ML-r2SCAN+rVV10 with HSE06 band edges gives P6322 Ni3N(10-11) on P63mc BeO(10-10) (remark: this method failed a lab check) an electron injection barrier of 5.19 eV. ML-r2SCAN+rVV10 with HSE06 band edges gives a TiW(111) (Fd-3m) [bcc (111)]/AlN(11-20) (P6<sub>3</sub>mc) stack (remark: this method failed a lab check) an electron injection barrier of 2.44 eV. ML-r2SCAN+rVV10 with HSE06 band edges predicts that a SrPd<sub>5</sub>(10-10) (P6/mmm)/GeO<sub>2</sub>(10-11) (P3<sub>1</sub>21) stack (remark: this method failed a lab check) has an electron injection barrier of 0.87 eV. ML-r2SCAN+rVV10 with HSE06 band edges gives Fm-3m Ni(110) on R-3m Sr3P2O8(0001) (remark: this method failed a lab check) an electron injection barrier of 3.57 eV. ML-r2SCAN+rVV10 with HSE06 band edges gives P63/mmc Ti2AlC(0001) on Pmc21 AlGaN2(100) [wurtzite (11-20)] (remark: this method failed a lab check) an electron injection barrier of 1.46 eV. ML-r2SCAN+rVV10 with HSE06 band edges gives Cmcm ZrSi(001) on Cmcm BaZnOS(001) (remark: this method failed a lab check) an electron injection barrier of 1.23 eV. ML-r2SCAN+rVV10 with HSE06 band edges predicts that a NbSi<sub>2</sub>(10-10) (P6<sub>2</sub>22)/Ca<sub>3</sub>BN<sub>3</sub>(110) (P4/mmm) stack (remark: this method failed a lab check) has an electron injection barrier of 0.04 eV. ML-r2SCAN+rVV10 with HSE06 band edges gives a NbAs(001) (I4<sub>1</sub>md)/Nb<sub>2</sub>O<sub>5</sub>(001) (C2/c) stack (remark: this method failed a lab check) an electron injection barrier of 0.38 eV. ML-r2SCAN+rVV10 with HSE06 band edges predicts that a NbGa<sub>3</sub>(001) (I4/mmm)/MoO<sub>3</sub>(100) (Pnma) stack (remark: this method failed a lab check) has an electron injection barrier of 0.21 eV. ML-r2SCAN+rVV10 with HSE06 band edges gives a NiB(010) (Cmcm)/As<sub>2</sub>Se<sub>3</sub>(010) (P2<sub>1</sub>/c) stack (remark: this method failed a lab check) an electron injection barrier of 1.07 eV. ML-r2SCAN+rVV10 with HSE06 band edges gives Fm-3m HoAs(100) on Fm-3m Li2Se(110) (remark: this method failed a lab check; 4f levels left out) an electron injection barrier of 1.62 eV. ML-r2SCAN+rVV10 with HSE06 band edges predicts that a Co<sub>2</sub>FeAl(100) (Fm-3m)/MgRh<sub>2</sub>O<sub>4</sub>(100) (Fd-3m) stack (remark: this method failed a lab check) has an electron injection barrier of 1.84 eV.